Estimates, from a fitted model

ML-estimated fundamental band gap [eV]:
Sr2CuReBr2O4, 1.62
Mo0.08W0.92S2, 2.08
CuAgWSe4, 1.60
KSc3Ga4O11, 4.77
Zn(ScO2)2, 5.06
CaBH5, 5.71
Mo0.9W0.1S2, 1.94
NaSm0.6Lu0.4Te2, 2.00